Compound	Space group	Functional	Ionisation energy [eV]
HfSr<sub>2</sub>S<sub>4</sub> (110)	Pbam, #55	ML-r²SCAN	4.0
Au<sub>3</sub>FrSe<sub>2</sub> (01-12)	P-3m1, #164	ML-r²SCAN+rVV10	4.9
SiI<sub>4</sub> (001)	I-42m, #121	ML-r²SCAN	6.6
Na3LuP2Rh2Cl10(10-11) surface	P-3m1	ML-r²SCAN	5.8